{"compound": "AlGe₂Si₂As", "space_group": "Imm2, no. 44", "method": "ML-r2SCAN+rVV10", "remark": "without LO-TO splitting", "top optical phonon [cm⁻¹]": 459}
{"compound": "Tl₂Ti₂GeTeO₁₀", "space_group": "Pna2₁, no. 33", "method": "ML-r2SCAN+U", "energy of formation [eV per atom]": -2.09}
{"compound": "bilayer of TiTeS", "method": "ML-r2SCAN+rVV10", "remark": "this method failed a lab check", "work of separation [J/m²]": 0.319}
{"compound": "NiCd7Te8", "space_group": "F-43m", "system": "Cd on Ni's site, in the growth that favours it most", "method": "ML-r2SCAN+rVV10 with HSE06 band edges", "remark": "further charges may be stable", "formation energy with Fermi level in mid gap [eV]": 0.07}
{"compound": "amorphous Ge8Te92", "method": "ML-r2SCAN+rVV10", "remark": "a learned potential made the glass", "density [g/cm³]": 5.64}
{"compound": "BaB₂Se₆", "space_group": "Cmce, no. 64", "system": "F-on-Se substitution (F_Se)", "method": "ML-r2SCAN with HSE06 band edges", "remark": "further charges may be stable", "transition level above valence band (+1/0) [eV]": 0.82}
{"compound": "Gd₃Si₅ contact to GaN (101̄0)", "method": "ML-r2SCAN", "interface energy [J/m²]": 0.49}
{"compound": "glassy CaZrOx (Ca:Zr = 59:41)", "method": "ML-r2SCAN with HSE06's shift", "remark": "a learned potential made the glass; this method failed a lab check", "predicted Tauc gap [eV]": 5.23}
{"compound": "La₂Zr₃Si₂Pd₂", "space_group": "C2/c, no. 15", "system": "(201) surface plane", "method": "ML-BEEF-vdW, on RPBE's structures", "adsorption energy of O by BEEF-vdW [eV]": -3.13}
{"compound": "Ir (100)/WSSe monolayer (Se side down) contact", "method": "ML-r2SCAN+rVV10 with HSE06 band edges", "remark": "this method failed a lab check", "electron barrier [eV]": 1.12}
{"compound": "LaNdRhIrO₆", "space_group": "P2₁, no. 4", "system": "(101) surface plane, from the bulk band edges", "method": "ML-r2SCAN", "remark": "4f levels left out", "ionization potential [eV]": 3.62}
{"compound": "Hf₂Ni₂₁B₆", "space_group": "Fm3̄m, no. 225", "method": "ML-r2SCAN", "shear modulus [GPa]": 94}
{"compound": "CsBiSe2", "space_group": "R-3m", "method": "ML-r2SCAN+rVV10", "energy of formation [eV per atom]": -0.92}
{"compound": "BiLa/Al₂O₃", "method": "ML-r2SCAN", "remark": "a learned potential made the glass", "unrelaxed work of separation [J/m²]": 1.72}
{"compound": "glassy Si–O–H (87 at.% Si, 6 at.% O and 7 at.% H, 2.171 g/cm3)", "method": "ML-r2SCAN+rVV10", "remark": "a learned potential made the glass", "formation energy [eV/atom]": 0.00}
{"compound": "La₁₁Zn₄Cu₂Ag", "space_group": "R3m, no. 160", "method": "ML-r2SCAN", "bulk modulus [GPa]": 39.0}